Surrogate-model predictions

- hexagonal CdBr2(0001) [4H polytype] grown on cubic BAs(111)A: surrogate r2SCAN+rVV10 separation work 0.3 J/m^2